Ag2SrK4F8 [No. 148] was studied in ML-r2SCAN meta-GGA, where its bulk modulus equals 38.5 GPa.

Within ML-r2SCAN meta-GGA, PtSc on amorphous HfO2 (remark: a learned potential made the glass) is found to have a rigid work of separation of 3.13 J m-2.

A (001) slab of Au8Ba2Rb [No. 8] was studied in ML-r2SCAN meta-GGA, where its surface energy γ equals 0.39 J m-2.

P31c Si3N4(10-10) on P-4m2 AlInP2(112) [zincblende (110)] was studied in ML-r2SCAN+rVV10 with HSE06 band edges, where its band offset VBM(film) − VBM(substrate) equals -1.21 eV.

Within ML-r2SCAN+rVV10, Ag(111) on CaWO4(001) (scheelite structure) (remark: this method failed a lab check) is found to have a W_sep of 0.45 J m-2.

a-Si0.82Sc0.18O1.098N0.541 was studied in ML-HSE06 hybrid DFT (remark: a learned potential made the glass), where its estimated gap with tail states equals 4.30 eV.

Co4Ga3Sn [Im-3m] was studied in ML-r2SCAN+rVV10, where its modulus of rigidity (G) equals 77 GPa.

Within ML-r2SCAN meta-GGA, Bi3Tb [No. 166] is found to have an electrical resistivity at 300 K of 57 uOhm cm.

the single-layer MoS2/Co(10-10) interface was studied in ML-r2SCAN+rVV10, where its unrelaxed W_sep equals 1.35 J m-2.

Within ML-r2SCAN meta-GGA, the amorphous SiO2/HfO2 interface modified by an oxide layer of 75 at.% Ac and 25 at.% Y on a cation basis (remark: a learned potential made the glass; this method failed a lab check; the HfO2 is largely crystalline) is found to have a threshold-voltage change (ΔVTH) of -0.562 V.

Within ML-r2SCAN meta-GGA, the AlP(110)–Ti5Si3 interface is found to have an interfacial energy of 0.81 J m-2.

Within ML-r2SCAN+rVV10, ordered Tl2Cd2Te0.5Se2.5 [No. 2] is found to have a hole eff. mass of 0.68 m_e.

the amorphous SiO2/HfO2 interface modified by an oxide layer of 75 at.% Be and 25 at.% Ce on a cation basis was studied in ML-r2SCAN meta-GGA (remark: a learned potential made the glass; this method failed a lab check; the HfO2 is largely crystalline), where its threshold-voltage change (ΔVTH) equals -0.150 V.

F-43m InP(110) on P21212 As2SO6(001) was studied in ML-r2SCAN+rVV10 with HSE06 band edges, where its band offset VBM(film) − VBM(substrate) equals 2.44 eV.

Within ML-r2SCAN+rVV10 with HSE06 band edges, cubic SrF2(111)/cubic BaSnO3(100) is found to have a band offset VBM(film) − VBM(substrate) of -2.88 eV.

HfTi3C4 [C2/m] was studied in ML-r2SCAN meta-GGA, where its modulus of rigidity (G) equals 191 GPa.

Within ML-HSE06+SOC, the Al0.5625Ga0.4375Sb/Hg0.125Cd0.875Se heterojunction, coherently strained to (001)-oriented InP (remark: this method failed a lab check) is found to have a band offset VBM(first layer) − VBM(second layer) of 1.29 eV.

Nb2CoCa3O9 [No. 14] was studied in ML-r2SCAN+U, where its hole eff. mass equals 10.4 m_e.

A (100) slab of SnCaBr4 [No. 141] was studied in ML-r2SCAN meta-GGA, where its IP equals 6.66 eV.

Within ML-HSE06+SOC, Ge0.9375Sn0.0625/Si0.78125Ge0.09375Sn0.125 on InP(110) (remark: this method failed a lab check) is found to have a band offset VBM(first layer) − VBM(second layer) of 0.38 eV.

Within ML-r2SCAN meta-GGA, SeAs14O24 [P1] is found to have a CBM effective mass of 6.1 m_e.

Within ML-r2SCAN meta-GGA, Sc6Hf12Ga4N9 [P-1] is found to have a bulk modulus of 164 GPa.

A (101) slab of Ga3K3As4 [No. 52] was studied in ML-r2SCAN meta-GGA, where its IP equals 3.35 eV.

Within an ML model of a dielectric-dependent hybrid+SOC, the β-Al0.25Ga1.75O3/β-Al1.5In0.5S3 heterojunction, coherently strained to (−201)-oriented β-Ga2O3 (remark: this method failed a lab check) is found to have a band offset VBM(first layer) − VBM(second layer) of 0.08 eV.

a film of Tl(0001) on Ta2Si(101) was studied in ML-r2SCAN+rVV10 (remark: this method failed a lab check), where its W_sep equals 1.86 J m-2.

A neutral Ge vacancy in Ni3Ga2Ge [P-62m] (Ge-rich) was studied in ML-r2SCAN meta-GGA, where its ΔEf equals 1.96 eV.

amorphous 74ZrO2·26WO3 was studied in ML-r2SCAN+rVV10 (remark: a learned potential made the glass), where its density ρ equals 5.79 g/cm^3.

the interface between AlLa and a-Al2O3 was studied in ML-r2SCAN meta-GGA (remark: a learned potential made the glass; this method failed a lab check), where its effective gate work function φm,eff equals 3.37 eV.

a film of Be(0001) on Ti-terminated Ti2AlN(0001) was studied in ML-r2SCAN+rVV10 (remark: this method failed a lab check), where its W_sep equals 4.67 J m-2.

Within ML-r2SCAN meta-GGA, Bi in hcp Co at 700 K is found to have a ΔG_seg at grain boundaries of -0.95 eV.

Within ML-r2SCAN with HSE06 band edges, C(N) in VMg2N3 [No. 15] (remark: further charges may be stable) is found to have a charge-state transition level (−1/0) referenced to the VBM of 0.52 eV.

amorphous 46SiO2·35SnO2·19GeO2 was studied in ML-r2SCAN+rVV10 (remark: a learned potential made the glass), where its density ρ equals 3.90 g/cm^3.